Machine-learning estimates, not calculations

formula; theory; remark; result
orthorhombic YGe3 (001) on β-BaB2O4 (11-20); estimated r2SCAN+rVV10; this method failed a lab check: work of separation; work of separation (WoS) 0.94 J m⁻²
cubic MgAu (111) on cubic SrF2 (110); estimated r2SCAN+rVV10; this method failed a lab check: work of separation; work of separation (WoS) 0.96 J m⁻²
Fm-3m Li2Se(111) on F-43m CdS(111)A; estimated r2SCAN+rVV10; -; work of separation (WoS) 0.8 J m⁻²
Na (110)/Mo2B (101) (CuAl2 structure); estimated r2SCAN+rVV10; this method has passed no lab check, and failed one on pairs that react; interfacial cleavage energy 1.46 J m⁻²
Ag (001)/NiSi2 (111) (fluorite structure); estimated r2SCAN+rVV10; this method has passed no lab check, and failed one on pairs that react; interfacial cleavage energy 2.08 J m⁻²
rhombohedral Sr2NBr (0001) on rhombohedral YOF (0001); estimated r2SCAN+rVV10; -; work of separation (WoS) 0.22 J m⁻²
hexagonal Hf5Ge3 (10-10) on cubic BeS (110); estimated r2SCAN+rVV10; this method failed a lab check: work of separation; work of separation (WoS) 1.56 J m⁻²
rhombohedral InBO3 (10-11) on tetragonal BaMoO4 (101); estimated r2SCAN+rVV10; -; work of separation (WoS) 0.74 J m⁻²
P-6m2 WC(10-10) on P-3m1 TiSe2(0001); estimated r2SCAN+rVV10; -; work of separation (WoS) 0.41 J m⁻²
F-43m AlAs(100) on P4/nmm PbClF(001); estimated r2SCAN+rVV10; -; work of separation (WoS) 0.74 J m⁻²
antifluorite Ir2P (111) on CsCl-type HoRh (100); estimated r2SCAN+rVV10; -; work of separation (WoS) 4.26 J m⁻²
Pm-3m MgAu(110) on Pnma LaLuO3(100); estimated r2SCAN+rVV10; this method failed a lab check: work of separation; work of separation (WoS) 1.4 J m⁻²